Estimates for ideal, clean interfaces

formula, functional, remark, work of separation W_sep [J m⁻²]
P63/mmc Re(0001) on P4/mcc NbTe4(111), ML-predicted r2SCAN+rVV10, -, 2.34
BaCu2Se2(001) [Pnma] covered by CdAs2(100) [I4122], ML-predicted r2SCAN+rVV10, -, 1
Al5C3N(0001) [P63/mmc] covered by Ti(0001) [P63/mmc], ML-predicted r2SCAN+rVV10, this method failed a lab check: work of separation, 2.11
Cmcm ZrSi2(001) on Fd-3m C(100), ML-predicted r2SCAN+rVV10, this method failed a lab check: work of separation, 3.75